Surrogate-model predictions

theta-Al<sub>2</sub>O<sub>3</sub> in C2/m, No. 12, Be<sub>Al</sub>-Cu<sub>i</sub>; ML-estimated hybrid DFT (HSE06) (remark: shallow levels aren't counted); (+/0) defect level above the top of the valence band: 2.92 eV
HfO2 in Pca21, interstitial Mn next to interstitial Na; ML-hybrid DFT (HSE06) (remark: shallow levels aren't counted); (-/2-) defect level above the top of the valence band: 5.64 eV